# Learned estimates of DFT results for possibly hypothetical materials

When a (101)-oriented surface of tetragonal TaAgN2 [I-42d] is calculated with ML-DFT-r2SCAN, the ionization energy is 5.03 eV.
When the interface of AlAs0.125P0.375Sb0.5 with AlAs, strained to InP (110) is calculated with ML-HSE06+SOC (remark: this method failed a lab check), the electron barrier from the first layer into the second is -0.03 eV.